Machine-learning estimates, not calculations

Au(111) (Fm-3m) on a NiSi3P4(102) (I-42m) substrate by ML-predicted r2SCAN+rVV10 (remark: this method failed a lab check: work of separation) => separation work 1.8 J/m2
Zr(10-11) (P6_3/mmc) on a MgV2O6(001) (C2/m) substrate by ML-predicted r2SCAN+rVV10 (remark: this method failed a lab check: work of separation) => separation work 3.5 J/m2
W5Si3(101) (I4/mcm) on a Ta5Si3(101) (I4/mcm) substrate by ML-predicted r2SCAN+rVV10 => separation work 5.4 J/m2
C2/m NbTe2(10-1) on Fm-3m ZrB12(100) by ML-predicted r2SCAN+rVV10 => separation work 1 J/m2
tugarinovite-structured MoO2(100) with a Cd(0001) overlayer by ML-predicted r2SCAN+rVV10 (remark: this method has passed no lab check, and failed one on pairs that react) => ideal work of separation (W_sep) 0.7 J/m2
K2PtCl4(201) (P4/mmm) on a RbBr(100) (Fm-3m) substrate by ML-predicted r2SCAN+rVV10 => separation work 0.2 J/m2
NbRu(111) (P4/mmm) on a Ga4GeO8(20-1) (C2/m) substrate by ML-predicted r2SCAN+rVV10 (remark: this method failed a lab check: work of separation) => separation work 1.5 J/m2
ScN(100) (Fm-3m) on an OsAl2(001) (I4/mmm) substrate by ML-predicted r2SCAN+rVV10 => separation work 3.7 J/m2
β-YF3-structured YF3(111) with a Li(110) overlayer by ML-predicted r2SCAN+rVV10 (remark: this method failed a lab check: a work of adhesion's change between two substrates) => ideal work of separation (W_sep) 1 J/m2
ZnSe(110) (F-43m) on a Ca3SiO(100) (Pnma) substrate by ML-predicted r2SCAN+rVV10 => separation work 1.1 J/m2
ScAlN2(010) (Pmc2_1) [wurtzite (10-10)] on an YOF(0001) (R-3m) substrate by ML-predicted r2SCAN+rVV10 => separation work 1 J/m2
P6422 TaSi2(0001) on R-3m KLaO2(0001) by ML-predicted r2SCAN+rVV10 (remark: this method failed a lab check: work of separation) => separation work 0.4 J/m2
Bi4Se3(0001) (R-3m) on a NiSi2(110) (Fm-3m) substrate by ML-predicted r2SCAN+rVV10 => separation work 0.7 J/m2
BaPd(010) (Cmcm) on an IrO2(100) (P4_2/mnm) substrate by ML-predicted r2SCAN+rVV10 => separation work 2.3 J/m2
I4/m Zr5Te4(100) on Fd-3m LaRu2(110) by ML-predicted r2SCAN+rVV10 => separation work 1.8 J/m2
VB2(10-12) (P6/mmm) on a NbN(10-10) (P-6m2) substrate by ML-predicted r2SCAN+rVV10 => separation work 3.7 J/m2